Compound	Space group	System	Functional	Remark	Result
K4MnRhSe7O21	Pmn21	-	ML-r2SCAN meta-GGA	-	bulk modulus 32.2 GPa
orthorhombic Y-Co-Bi compound Y12Co5Bi	Immm, no. 71	-	ML-r2SCAN meta-GGA	-	shear modulus 29.8 GPa
triclinic MgSrLaSbO6	P-1, no. 2	-	ML-r2SCAN meta-GGA	-	static dielectric constant 17.9
monolayer GeSe on Au(100)	-	-	ML-r²SCAN+rVV10 with HSE06 band edges	this method failed a lab check	electron barrier 1.00 eV
orthorhombic CdZn2Se3 (cadmium zinc selenide)	Cmc2_1, no. 36	interchange of one Cd atom and one Zn atom, charge: 0	ML-r²SCAN+rVV10	-	energy to exchange two nearby atoms 0.03 eV
amorphous Si0.59Ge0.32Ba0.09O1.91	-	-	ML-r2SCAN meta-GGA	a learned potential made the glass	static dielectric constant 5.60
monoclinic KAgZrSeS2	C2/c, no. 15	for T = 300 K	ML-r2SCAN meta-GGA	-	isotopically pure lattice thermal conductivity 1.07 W/(m K)
amorphous Si51Ga49 oxide	-	-	ML-r²SCAN with HSE06's shift	a learned potential made the glass; this method failed a lab check	estimated Tauc gap 4.56 eV
orthorhombic LuAg3Bi3Te6S(221)	Cmmm, no. 65	-	an ML model of the study of adsorption in HSE06+D4 (starting from r²SCAN's structures)	-	adsorption energy of OH by HSE06+D4 -0.17 eV
YGa3N4	P-43n	-	ML-r2SCAN meta-GGA	-	hole mass 2.19 m_e
orthorhombic TiMnAuP (titanium manganese gold phosphide)	Pmm2, no. 25	-	ML-r²SCAN+rVV10	-	bulk modulus 125 GPa
Cd(0001)/HfO2(001) (baddeleyite type) stack	-	-	ML-r²SCAN+rVV10 with HSE06 band edges	-	electron barrier 1.31 eV